These notes report only estimates from a machine-learned model of what the named methods would give, not calculations or measurements. Some random noise has been added.

Property: total complex binding energy (summed formation energies of the neutral constituents minus that of the neutral cluster); system: a monovacancy with three In and one Sn substituted in its first shell in silicon; ML-predicted HSE06 value: 6.0 eV.
The ML-predicted HSE06 neutral binding energy (referenced to the two isolated neutral defects, positive if pairing is favoured) for one Re atom in place of a host Ge atom adjacent to Pt on the Ge sublattice in germanium is 0.81 eV.
Our ML-predicted HSE06 estimate of the full dissociation energy (cost of separating the cluster into a vacancy and individual dopants, all neutral) for a complex of one vacancy and two Zn and two Se on adjoining lattice sites in silicon is about 9.07 eV.
If ML-predicted HSE06 is used for the Mo interstitial as a nearest neighbour of substitutional Co in germanium, the resulting binding energy (drop in energy from two distant neutral defects to one neutral pair) is about 2.43 eV.
Result for Be substituting for Si immediately neighbouring an extra Li atom between lattice sites in SiGe (F-43m), ML-predicted HSE06 level, pair stabilization energy (energy saved by combining two neutral defects into a neutral complex): about 1.5 eV.
Q: What is the ML-predicted HSE06 binding energy (cost of moving the two defects far apart, all species neutral) for Se occupying one Si site and an interstitial Au atom side by side in SiGe, ordered as zinc blende (the real alloy is random)? A: 1.4 eV.
Density functional theory with ML-predicted HSE06 puts the neutral-state binding energy for silicon containing one Fe atom in place of a host Si atom and interstitial H as nearest neighbours at 2.2 eV.
The table lists the ML-predicted HSE06 pair binding energy (neutral charge states, negative if unbound) for the Cd-on-Ge substitution adjacent to the As-on-Ge substitution in Ge (Fd-3m) as 1.9 eV.
